Surrogate-model predictions

compound  case  method  result
m-hafnium oxide  defect pair of a Lu-for-Hf substitution and an O interstitial (Lu_Hf–Oᵢ)  estimated HSE  binding energy (positive if they attract) (Lu_Hf(-1) + O_i(-2) → Lu_Hf–O_i(-3)) -0.13 eV
beta-silicon carbide  defect pair of a B-for-Si substitution and interstitial Cu (B_Si–Cuᵢ)  ML-HSE  binding energy (positive if they attract) (between neutral defects) 3.35 eV
hexagonal gallium nitride  defect pair of a Cd-for-Ga substitution and a Sr-for-Ga substitution (Cd_Ga–Sr_Ga)  ML-HSE  binding energy (positive if they attract) (Cd_Ga(-1) + Sr_Ga(-1) → Cd_Ga–Sr_Ga(-2)) -0.48 eV